Q: What does ML-r2SCAN0 give for La17GdO24Cl6 (P2/m)?
A: The total (electronic + ionic) dielectric constant is 15.9.

Task: estimate the ML-r2SCAN result for Na5Ga3Ir2S10 (R-3).
Answer: total (electronic + ionic) dielectric constant 12.2

Q: What does ML-r2SCAN+U give for Nd8Ti3Ni4MoO24 (I212121)?
A: The total (electronic + ionic) dielectric constant is 25.7.

Q: What does ML-r2SCAN give for Tl2Pt3MnS6 (P-3m1)?
A: The total (electronic + ionic) dielectric constant is 18.4.